Estimates for ideal, clean interfaces

Sr$_4$P$_2$O (001) on a NaH (100) substrate by estimated r2SCAN+rVV10 → work of separation 0.38 J/m2
P63/mmc MnSb(10-10) on P63/mcm Zr5Si3(10-11) by estimated r2SCAN+rVV10 → work of separation 2.31 J/m2
Pm-3m LaPd3(100) on I4/mmm Pt2Si(100) by estimated r2SCAN+rVV10 → work of separation 3.21 J/m2
Cu (111) on a CaMoO$_4$ (001) substrate by estimated r2SCAN+rVV10 (remark: this method failed a lab check: work of separation) → work of separation 0.62 J/m2
I41/a CaZnF4(001) on Cmcm La3TaO7(100) by estimated r2SCAN+rVV10 → work of separation 0.58 J/m2
CoSn$_2$ (110) on an YP (100) substrate by estimated r2SCAN+rVV10 → work of separation 1.1 J/m2
Pnma Cr3C(001) on Fm-3m Rh(111) by estimated r2SCAN+rVV10 → work of separation 5.97 J/m2
Hf$_3$Si$_2$ (110) on a Bi$_{12}$SiO$_{20}$ (110) substrate by estimated r2SCAN+rVV10 (remark: this method failed a lab check: work of separation) → work of separation 3.64 J/m2
PtS (110) on a CsAgO (100) substrate by estimated r2SCAN+rVV10 → work of separation 0.86 J/m2
Mg (10$\bar{1}$0) on a LaCu$_2$ (10$\bar{1}$1) substrate by estimated r2SCAN+rVV10 → work of separation 1.76 J/m2
SrS (100) on a SnO (001) substrate by estimated r2SCAN+rVV10 → work of separation 0.28 J/m2
KMgF$_3$ (100) on a PtP$_2$ (100) substrate by estimated r2SCAN+rVV10 → work of separation 0.46 J/m2